# Properties predicted by machine learning for possibly hypothetical materials

At the ML-r²SCAN level, orthorhombic Ge1 O4 Zn2 (Fddd) shows a low-frequency dielectric constant of 9.8.
According to ML-r²SCAN, orthorhombic Cl2 F1 H1 Sr2 (Fddd) has a low-frequency dielectric constant of 7.4.